VTaCSe₂ (P3m1, no. 156)
functional: ML-r²SCAN+rVV10
E_f: -0.83 eV per atom

CoCrTaSi₉ (P6̄m2, no. 187)
functional: ML-r2SCAN meta-GGA
E_f: -0.09 eV per atom